Estimates for ideal, clean interfaces

## PtGe₂(010) [Pnnm] on a Ta₂AlC(0001) [P6₃/mmc] substrate
ML-predicted r2SCAN+rVV10 results
work of interfacial separation: 3.62 J/m²

## PbCl₂(100) [Pnma] on a ZnS(110) [F4̄3m] substrate
ML-predicted r2SCAN+rVV10 results
work of interfacial separation: 0.4 J/m²